Surrogate-model predictions

surrogate r2SCAN+rVV10 predicts that an Ir(100)/Ni₃Sn₄(001) junction has an interface separation energy of 4 J/m^2.

surrogate r2SCAN+rVV10 predicts that I4/mmm CaO2(001) on F-43m AgI(100) has an interface separation energy of 0.3 J/m^2.

surrogate r2SCAN+rVV10 predicts that a film of Os(0001) on ZnGa₂O₄(001) (remark: this method failed a lab check: a work of adhesion's change between two substrates) has a work of interfacial separation per unit area of 1.4 J/m^2.

surrogate r2SCAN+rVV10 predicts that a V₃S(110)/Er(101̄1) junction has an interface separation energy of 2.6 J/m^2.